# ML estimates for possibly hypothetical materials

NiAu2(CN)8·8H2O (P-1) was studied in ML-HSE06, where its predicted band gap equals 4.4 eV.

Within ML-HSE06, Pb2HIO6 (Pnma) is found to have a predicted band gap of 4.1 eV.

PuSF (P2_1/m) was studied in ML-HSE06, where its predicted band gap equals 2.0 eV.

La16CoTe17S3 (I4mm) was studied in ML-HSE06, where its predicted band gap equals 0.2 eV.